compound & space group & case & theory & remark & result \\
\hline
AgSb2TeS3 & P21, No. 4 & (001) surface plane & ML-r²SCAN+rVV10 & - & surface formation energy 0.27 J m-2 \\
Mn11Ca8Ge4O38 & P63mc, No. 186 & - & ML-r²SCAN+U and HSE06 & - & high-frequency relative permittivity 4.40 \\
amorphous W21.7Si4.4O73.9 & - & - & ML-r2SCAN & a learned potential made the glass & static relative permittivity εr 9.8 \\
WAlSi & I4mm & - & ML-r²SCAN+rVV10 & - & bulk modulus 206 GPa \\